Machine-learning estimates for materials that may not exist (not first-principles results):

## CdSSe (Se content 56.25%)/Cd0.0625Mg0.9375Se0.9375Te0.0625 heterojunction, pseudomorphic on GaSb(001)
ML-HSE06 + SOC results
remark: this method failed a lab check
CBM of the second layer relative to the first layer: 1.1 eV

## (100) SmMn2LaSi2O10 surface (C2, #5)
ML-DFT-r2SCAN results
remark: 4f levels left out
E_vac − E_VBM: 5.8 eV